| Crystal | Space group | Functional | Result |
|---|---|---|---|
| orthorhombic K2O2 | Immm | ML-HSE06 hybrid DFT | Δn 0.058 |
| ThSeS | P63mc | ML-r2SCAN+rVV10 | cV(298 K) 0.210 J/(g K) |